formula; symmetry; method; highest thickness-shear piezoelectric coupling K² [%]
AgMg2InSe4; #121; ML-r2SCAN+rVV10 and r2SCAN; 3